Estimates, from a fitted model

Columns: ML-estimated melting point [kelvin]; ML-estimated enthalpy of formation from the elements [eV atom⁻¹]; ML-estimated thermal conductivity [W/m·K]
Al2BeTe4, 1348, -0.58, 4.78
SrPd13, 1744, -0.12, 39.2
O4PSe, 805, -1.69, 4.21
AgAlP2Te6, 812, -0.17, 1.09
In0.9Fe0.1Br3, 626, -1.00, 0.82
P2O1.12Se1.88, 529, -0.56, 2.39
Eu2Zn17, 1075, -0.26, 21.4
ErCr4Ga8, 1327, -0.25, 6.0